# A fitted model's guesses (not calculations)

We ran ML-DFT (r2SCAN) on orthorhombic calcium cadmium oxide (Ca3Cd2O5) (Cmmm) and found that its formation energy from the elements is -2.44 eV/atom.
We ran ML-r2SCAN+rVV10 on orthorhombic lanthanum manganese indium selenide (LaMnInSe3) (Pnma) and found that its G-modulus is 17.9 GPa.